CsPbCl5 (cesium lead chloride) [P4/mmm] was studied in ML-r²SCAN shifted to the HSE06 gap, where its refractive index n_c at 589 nm equals 2.05.